{"formula": "ThOTe", "sg": "P4/nmm", "xc": "ML-r2SCAN+rVV10", "bulk modulus [GPa]": 76}
{"formula": "glassy Al17.4Si15.2Sc4.4O63", "xc": "ML-r²SCAN", "remark": "a learned potential made the glass", "predicted gap with tail states [eV]": 4.32}
{"formula": "Y3Au4Al7", "sg": "Pmm2", "xc": "ML-HSE", "predicted band gap [eV]": 0.00}
{"formula": "MoO3(100) [Pnma] with a RbSmO2(0001) [R-3m] overlayer", "xc": "ML-r2SCAN+rVV10", "remark": "this method failed a lab check", "work of separation [J/m²]": 0.63}